Machine-learning estimates, not calculations

## R-3m Bi(0001) on Fd-3m ZnAl2O4(100)
surrogate r2SCAN+rVV10 results
remark: this method failed a lab check: work of separation
work of separation: 0.74 J/m²

## cubic CuI (110)/SrBiO$_{3}$ (10$\bar{1}$) interface
surrogate r2SCAN+rVV10 results
work of separation: 0.67 J/m²